Estimates, from a fitted model

Columns: ML-estimated Debye temperature [K]; ML-estimated volume per atom [Å³]; ML-estimated incompressibility [GPa]
BaLa2Te4 [Pnma] = 170 37 39.4
NbCrTi = 370 15.8 169
Al9CeNi3 = 500 16.1 108
InS6Ta3 = 240 21 64
Al2CdGa6O13 = 540 10.5 190
Ba0.92Ni4Sb2.42Ge9.58 = 320 18.5 101
Mn3Te4As2O18 = 360 12.8 77
Ag3Dy2Sn = 220 22 79
Co0.87Y0.13 = 370 13.4 135
Yb21Re25 = 200 20 130
SrCrFeAs2 = 250 19.9 60
Fe2CrCo = 480 11.6 171
ZrFe6N6 = 520 10.1 191
Ti2AlC0.2N0.8 [P63/mmc] = 720 13.1 166
Pr4Cr2InGe4 = 260 23 80
FeSi2Mo2C = 510 12.2 231